Predictions of a model fitted to DFT (not simulated directly):

When CaMo2O4 in I-4m2 is calculated with ML-r2SCAN, the predicted electronic band gap is 0.75 eV.